RbTlH4P2O8 (space group P21), neutral thallium monovacancy (V_Tl), Tl-rich | ML-r²SCAN | defect formation energy: 3.17 eV
amorphous Ge11Ga11Se78 | ML-r²SCAN+D3 (remark: a learned potential made the glass) | estimated gap without tail states: 1.49 eV
Ga2AsSb (110)–Ni2In3 interface | ML-r²SCAN | interface energy: 0.74 J/m²
CaGa4 (space group I4/mmm), (103) surface | ML-r²SCAN+rVV10 | work function: 4.04 eV
AlAs (001)–Ti3Ir interface | ML-r²SCAN with HSE06 band edges (remark: this method failed a lab check) | electron barrier: 0.74 eV
MnAgTlBr4 (space group P21/m) | ML-HSE | estimated band gap: 3.79 eV
Pm-3m PrMg(100) on P63mc AlN(0001)A, fit 2 | ML-r²SCAN+rVV10 with HSE06 band edges (remark: this method failed a lab check; 4f levels left out) | electron barrier: 2.62 eV
GaAs (space group F-43m), zinc substituting for gallium (Zn_Ga) | ML-HSE (remark: further charges may be stable) | transition level above valence band (0/-1): 0.01 eV
PdSe (space group P42/m) | ML-r²SCAN+rVV10 | shear modulus: 27.4 GPa
amorphous ZnTeGeTiOx (Zn:Te:Ge:Ti = 36:35:24:5) | ML-r²SCAN+rVV10 (remark: a learned potential made the glass) | density: 5.14 g/cm³
GdCsTeSe (space group P63mc) | ML-r²SCAN+rVV10 | hole mass: 0.80 m_e
ScNaO2 (space group Cmcm) | ML-r²SCAN | mean lattice thermal conductivity with one isotope of each element at 300 K by the Boltzmann equation in r2SCAN: 9.9 W/(m K)